A fitted model's guesses for materials that may not exist (not first-principles results).

crystal & space group & case & theory & remark & result \\
\hline
Ca2MnTiO6 & #225 & at a temperature of 300 K & ML-r²SCAN+U & - & thermal diffusivity α (lattice only) 2.21 mm²/s \\
amorphous W59Si27Co14 & - & - & ML-r2SCAN meta-GGA & a learned potential made the glass & mean bond length 2.742 Å \\